Estimates, from a fitted model

Columns: ML-estimated fundamental band gap [eV]; ML-estimated bulk modulus [GPa]; ML-estimated static dielectric constant
Pb1 S2 Sb1 Te1: 0.89, 36.6, 97
Cr1 Fe4 K6 Nb6 O27: 2.16, 85, 18.0
Ag2 K2 S13 Sm6 Ti1: 1.88, 59, 17.7
NaGe4S3: 1.79, 26.2, 14.3
Ba4 Ge3 In1 S13 Sb1: 2.57, 34.9, 12.2
K0.45Rb0.55SnI3: 1.71, 13.2, 19.5
Cs1 La1 Se2: 3.20, 33.6, 11.0
GaP0.9Sb0.1 (F-43m): 1.96, 83, 11.8